ML estimates for known or invented materials.

We ran ML-r²SCAN+rVV10 with HSE06 band edges on Y_Sr in strontium sulfide (Fm3̄m, no. 225) (under the most favorable growth conditions for the defect) (remark: further charges may be stable) and found that its formation energy with Fermi level in mid gap is -1.14 eV.